compound & space group & case & method & electron affinity χ [eV] \\
\hline
F6GaTl (0001) surface & #148 & from the bulk band edges & ML-r2SCAN meta-GGA & 7.6 \\
ferric arsenate (131) surface & #65 & from the bulk band edges & ML-HSE06 hybrid DFT & 5.8 \\
barium fluoride (331) surface & #225 & from the bulk band edges & ML-HSE06 hybrid DFT & -0.5 \\
Bi3GaSe6 (110) surface & #36 & from the bulk band edges & ML-r2SCAN+rVV10 & 4.5 \\
BiCoMg3Mo13O42 (101) surface & #5 & from the bulk band edges & ML-r2SCAN+U & 5.3 \\
CrF6Tl (110) surface & #225 & from the bulk band edges & ML-HSE06 hybrid DFT & 6.6 \\
Ag2HgAsS4 & Pmn21 & (110) surface, from the bulk band edges & ML-HSE06 hybrid DFT & 4.7 \\
Cr2MoO9Zn3 (0001) surface & #194 & from the bulk band edges & ML-r2SCAN+U & 4.1 \\